junction between ZnS1−xTex (x = 0.75) and CdxMg1−xSe (x = 0.75) on a (001) CdS0.5625Se0.4375 substrate | ML-HSE06 with spin–orbit coupling (remark: this method failed a lab check) | ΔE_v (ZnS0.25Te0.75 relative to Cd0.75Mg0.25Se): 0.9 eV
(100)-oriented ScS2 surface (No. 14) | ML-r²SCAN+rVV10 | IP: 6.1 eV